However they are worded, all statements below give machine-learned estimates of the named method's results, not calculations or measurements. Some random noise has been added.

[surrogate r2SCAN] The solute segregation energy (energy with the dopant at its preferred interface site less that with it in the semiconductor) for substitutional Ga on the Si site at an interface site in the Mo/Si(110) stack (remark: an idealized interface) is -1.0 eV.
Entry for a vacancy whose nearest neighbours include one B and three Mg in silicon (remark: all defects neutral): surrogate HSE06 total cluster binding energy = about 5.1 eV.
With the surrogate HSE06 functional, the pair binding strength (energy by which the neutral pair lies below its separate neutral constituents) for Si (Fd-3m) with a single W interstitial sitting right next to an interstitial Hf atom works out to about 1.0 eV.
When the N interstitial with interstitial Nb as its nearest neighbour in Ge (Fd-3m) is treated with surrogate HSE06, the complex binding energy (sum of the two neutral formation energies minus that of the neutral pair) is 2.4 eV.
For reference, the surrogate r2SCAN+rVV10 relaxed interfacial work of separation for a film of La(111) on Hf-ended HfB2(0001) (aluminium diboride structure) with Cr impurities at 5.2e14 cm⁻² at the interface (remark: this method has passed no lab check, and failed one on pairs that react) is 2.9 J/m2.
Property: best-site segregation energy; system: F at an interstitial site at the SiGe(001) face beneath a layer of Sr5Ge3 (relaxed from COD 8101451) (remark: an idealized interface); surrogate r2SCAN value: about -3.2 eV.
For the In(101)/TiSi-ended Ti5Si3(10-11) (Mn5Si3 structure) boundary decorated with B at 3.3 atoms per nm² (remark: not checked against measurements), we find the surrogate r2SCAN work of separation after relaxation to be 1.6 J/m2.
For reference, the surrogate r2SCAN dopant segregation energy for the Nb/Si(110) heterointerface hosting interstitial Al (remark: an idealized interface) is -2.33 eV.
In the surrogate HSE06 description of Al at an interstitial site immediately neighbouring Al substituting for Ga in Ga2O3 (C2/m), the pair dissociation energy (energy needed to split the neutral pair into isolated neutral defects) is about 1.1 eV.
We consider a film of Al3Sc(111) on AlF3(01-12) (rhombohedral trifluoride structure) with C impurities at 9.0e14 cm⁻² at the interface (remark: this method failed a lab check: a work of adhesion's change between two substrates), for which the surrogate r2SCAN+rVV10 relaxed work of separation (cost per unit area of detaching the film, with the impurity on the more favourable face) is 0.8 J/m².
As for the Cu(001)-on-rutile-type MgF2(110) interface carrying Ti at 2.5 atoms per nm² (remark: this method failed a lab check: a work of adhesion's change between two substrates), the work of adhesion (energy per area to part the interface into relaxed surfaces, leaving the impurity where the energy is lower) with surrogate r2SCAN+rVV10 comes out at 0.8 J/m2.
